Estimated by a model fitted to DFT

* Al (110) deposited on AlB2 (10-12): ML-r2SCAN+rVV10 interfacial work of separation 1.9 J/m²
* PdCoO2 (0001) deposited on FeCo (110): ML-r2SCAN+rVV10 interfacial work of separation 4.8 J/m²
* LaZn (110) deposited on TaC (100): ML-r2SCAN+rVV10 interfacial work of separation 2.3 J/m²
* bcc W (110) deposited on KErTe2 (10-14): ML-r2SCAN+rVV10 (remark: this method failed a lab check: work of separation) interfacial work of separation 1.5 J/m²
* BaO2H2 (001) deposited on YF3 (101): ML-r2SCAN+rVV10 interfacial work of separation 0.9 J/m²
* TiC (100) deposited on V (100): ML-r2SCAN+rVV10 interfacial work of separation 4.9 J/m²
* Ti2InN (0001) deposited on Cu3Sn (100): ML-r2SCAN+rVV10 interfacial work of separation 3.7 J/m²
* YRh2 (100) deposited on NdN (100): ML-r2SCAN+rVV10 (remark: this method failed a lab check: work of separation) interfacial work of separation 2.4 J/m²
* CoSn (0001) deposited on CrO2 (101): ML-r2SCAN+rVV10 interfacial work of separation 2.3 J/m²
* ZrB2 (11-20) deposited on Pb (110): ML-r2SCAN+rVV10 interfacial work of separation 2 J/m²
* Ag (001) bonded to FeSi-type RhSi (110): ML-r2SCAN+rVV10 (remark: this method has passed no lab check, and failed one on pairs that react) interfacial work of separation 2.1 J/m²
* TaGe2 (10-10) deposited on Au (100): ML-r2SCAN+rVV10 interfacial work of separation 2.6 J/m²
* Pm-3m YPt3(100) on F-43m DyNiSb(100): ML-r2SCAN+rVV10 (remark: this method failed a lab check: work of separation) interfacial work of separation 3.4 J/m²
* F-43m CuI(110) on Fm-3m PbS(111): ML-r2SCAN+rVV10 interfacial work of separation 0.2 J/m²
* K(110) on WC-ended W2C(110) (ζ-Fe2N structure): ML-r2SCAN+rVV10 (remark: this method has passed no lab check, and failed one on pairs that react) interfacial work of separation 1.3 J/m²
* Fm-3m Co2MnSi(110) on Pm-3m PrHg(100): ML-r2SCAN+rVV10 interfacial work of separation 3.2 J/m²
* Pd2Ge (11-21) deposited on TiSb2 (110): ML-r2SCAN+rVV10 interfacial work of separation 2.2 J/m²
* CuS (0001) deposited on Ti (0001): ML-r2SCAN+rVV10 interfacial work of separation 4.8 J/m²
* NiS (02-21) deposited on Hf (0001): ML-r2SCAN+rVV10 interfacial work of separation 4 J/m²
* HgCdTe2 (001) [zincblende (100)] deposited on RbCl (100): ML-r2SCAN+rVV10 interfacial work of separation 0.3 J/m²
* Y2C3 (100) deposited on HfIr3 (100): ML-r2SCAN+rVV10 interfacial work of separation 3.9 J/m²
* P6/mmm YSi2(11-20) on P63/mcm Sc5Ge3(0001): ML-r2SCAN+rVV10 interfacial work of separation 2.3 J/m²
* CuZn (110) bonded to Si-terminated 312 MAX-type Ti3SiC2 (0001): ML-r2SCAN+rVV10 (remark: this method has passed no lab check, and failed one on pairs that react) interfacial work of separation 2.7 J/m²
* Fm-3m YB12(111) on Fm-3m K2S(111): ML-r2SCAN+rVV10 (remark: this method failed a lab check: work of separation) interfacial work of separation 0.5 J/m²